Regarding KNaEuNbO5 (P4/nmm, tetragonal), its ML-estimated C33 is 110 gigapascals.